Estimated by a model fitted to DFT

Calculations on F-43m NiMnSb(111) on I4/mcm Nb5Si3(100) with surrogate r²SCAN+rVV10 yield a work per unit area to separate the interface into two free surfaces of 3.48 J/m2.

Calculations on the Ta-terminated Ta2N (10−11) (ε-Fe2N structure)–Zr (0001) interface with surrogate r²SCAN+rVV10 (remark: this method has passed no lab check, and failed one on pairs that react) yield a reversible work per unit area to separate the interface into two free surfaces of 4.48 J/m2.

With surrogate r²SCAN+rVV10, we obtain for YSi (001) on top of TaAs2 (10-1) a work per unit area to separate the interface into two free surfaces of 1.46 J/m2.

With surrogate r²SCAN+rVV10, we obtain for the WO3 (001) (monoclinic tungsten trioxide structure)–Ag (111) interface (remark: this method failed a lab check: a work of adhesion's change between two substrates) a reversible work per unit area to separate the interface into two free surfaces of 0.66 J/m2.